Predictions of a model fitted to DFT for possibly hypothetical materials (not calculations).

Calculations on Cu on Zn's site in CaZn3O4 (space group Cm) (in the growth that favours it most) with ML-r2SCAN with HSE06 band edges (remark: further charges may be stable) yield a defect formation energy with E_F halfway between the VBM and CBM of 0.5 eV. Calculations on the (100) facet of MnHfC2 (space group Amm2, No. 38) with an ML model of the study of adsorption in HSE06+D4 (starting from r2SCAN's structures) yield a CO adsorption energy (HSE06+D4) of -1.7 eV. With ML-r2SCAN, we obtain for Gd12PaCu4Ge3Te7S21 (space group P63) a κ_L (avg., isotopically pure, 300 K, r2SCAN-BTE) of 1.0 W/(m K). With ML-r2SCAN+U, we obtain for the (221) facet of Ca2MgN2 (space group Pbcn, No. 60) a valence band maximum below the vacuum level of 2.8 eV. Calculations on I-4 ZnGa2Se4(100) on Pnma Sr3GeO(010) with ML-r2SCAN+rVV10 with HSE06 band edges yield a ΔE_v (ZnGa2Se4 relative to Sr3GeO) of -1.7 eV. Calculations on Co9TaZr (space group Pmmn, No. 59) with ML-PBEsol+SOC yield an electrical resistivity at 300 K of 55 uOhm cm. With ML-r2SCAN, we obtain for the (110) facet of KC2PO4N4Li6 (space group Fdd2, No. 43) a valence band maximum below the vacuum level of 4.9 eV. Calculations on Ga_{i} in NbZrGaO6 (space group I-4, No. 82) (under the most favorable growth conditions for the defect) with ML-r2SCAN with HSE06 band edges (remark: further charges may be stable) yield a defect formation energy with E_F halfway between the VBM and CBM of -0.7 eV. Calculations on the (111) facet of samarium pyrogermanate (Sm2Ge2O7) (space group C2/m, No. 12) (from the bulk band edges) with ML-r2SCAN (remark: 4f levels left out) yield a valence band maximum below the vacuum level of 6.6 eV. With ML-r2SCAN+U, we obtain for FeGeF7 (space group P21/m, No. 11) a bulk modulus B of 42 GPa. With ML-r2SCAN+rVV10, we obtain for Y8In3PSe3 (space group R-3m) an estimated E_gap of 0.0 eV. With ML-r2SCAN+rVV10, we obtain for ordered Hg0.5Zn0.5Te (space group I-42d, No. 122) a m_h of 0.5 mₑ. Calculations on Cu3BeSr2Cl2O5 (space group P21, No. 4) with ML-r2SCAN yield a high-frequency dielectric constant of 4.3. Calculations on Na3Ce2AgS6 (space group P63mc) with ML-HSE06 yield an estimated E_gap of 1.7 eV. Calculations on a dilute As impurity in tellurium (Te) (space group Im-3m, No. 229) with ML-r2SCAN yield a solution enthalpy referenced to the pure solute element of 0.0 eV. Calculations on cubic CaTe (100) covered by rhombohedral PtCoO2 (0001) with ML-r2SCAN+rVV10 (remark: this method failed a lab check) yield a work of separation W_sep of 2.4 J/m². Calculations on the (100) facet of ordered AlAs0.25P0.75 (space group P-43m, No. 215) (from the bulk band edges) with ML-r2SCAN+rVV10 yield a valence band maximum below the vacuum level of 5.8 eV. With ML-r2SCAN+rVV10, we obtain for LaZnSi2Ni3 (space group Fm-3m, No. 225) a shear modulus of 51 GPa. With ML-r2SCAN, we obtain for amorphous Ge22As18Te32Se28 (remark: a learned potential made the glass) an ε_s of 15. With an ML model of a dielectric-dependent hybrid+SOC, we obtain for the SrHfO3/BaHfxTi1−xO3 (x = 0.75) interface on GdScO3(001) (remark: this method failed a lab check) a ΔE_v (SrHfO3 relative to BaHf0.75Ti0.25O3) of -0.2 eV. With ML-r2SCAN+rVV10, we obtain for the (201) facet of CRhBi (space group Pnma, No. 62) a workfunction of 4.0 eV. Calculations on a film of cubic V (100) on tetragonal AlInP2 (100) [zincblende (110)] with ML-r2SCAN+rVV10 with HSE06 band edges (remark: this method failed a lab check) yield a φ_Bn of 1.0 eV. With ML-r2SCAN+D3, we obtain for amorphous silicon-arsenic-tellurium (17 at.% Si, 17 at.% As and 66 at.% Te) (remark: a learned potential made the glass) an estimated E_g excluding tail states of 1.1 eV. With ML-HSE06+SOC, we obtain for the InxAl1−xN (x = 0.375)/AlxGa1−xN (x = 0.5) interface on Al0.1875Ga0.8125N(0001) (remark: this method failed a lab check) a ΔE_v (In0.375Al0.625N relative to Al0.5Ga0.5N) of 0.4 eV. Calculations on AuScS2 (space group C2/m, No. 12) with ML-r2SCAN+rVV10 yield a m_e* of 0.5 mₑ. With ML-r2SCAN with HSE06 band edges, we obtain for Mg on Sn's site in Ta2FePtSn2 (space group I-42d) (in the growth that favours it most) (remark: further charges may be stable) a defect formation energy with E_F halfway between the VBM and CBM of 2.3 eV. With ML-r2SCAN with HSE06 band edges, we obtain for F on O's site in NaSeO3F (space group P21) (remark: further charges may be stable) an ε(0/-) − E_v of 3.0 eV. Calculations on a dilute Ga impurity in tin (Sn) (space group I41/amd, No. 141) with ML-r2SCAN yield a solution enthalpy referenced to the pure solute element of 0.3 eV. With ML-r2SCAN, we obtain for the (100) facet of Li2SiHgAs2Se9 (space group I-42m, No. 121) a F adsorption energy (r2SCAN) of 0.2 eV. Calculations on the (100) facet of spinel magnesium thiochromite with ML-r2SCAN+rVV10 yield an E_surf of 1.0 J/m². Calculations on MoPt2Si3 on Ga2AsSb(001) with ML-r2SCAN with HSE06 band edges (remark: this method failed a lab check) yield a φ_Bn of 0.2 eV. With ML-r2SCAN with HSE06 band edges, we obtain for CoGa on ZnO(000-1) (remark: this method failed a lab check) a φ_Bn of -0.2 eV.